Machine-learning estimates, not calculations

compound  case  method  remark  result
zinc-blende BN  substitutional Sb on the B site with the Cl_N substitutional defect as its nearest neighbour  ML-HSE06  -  association energy for Cl_N(+2) + Sb_B(+2) → Cl_N–Sb_B(+4) -2.87 eV
monoclinic Ga2O3  Sc_Ga-O_i complex  ML-estimated HSE06  shallow levels aren't counted  transition level above valence band (0/-2) 3.04 eV
cubic Y2O3  Be_i defect in the first coordination shell of the As-on-O substitution  ML-predicted HSE06  shallow levels aren't counted  thermodynamic +7/+5 level above the valence band 0.61 eV
wurtzite GaN  substitutional Hf on the Ga sublattice next to a C_i interstitial  estimated HSE06  shallow levels aren't counted  energy of the +1/0 transition above the valence band top 2.24 eV